Predictions of a model fitted to DFT:

Within ML-r2SCAN+rVV10, indium aluminum antimonide (In2AlSb3) (I-4m2) (at a temperature of 300 K) is found to have a monoisotopic lattice thermal conductivity of 12 W/mK.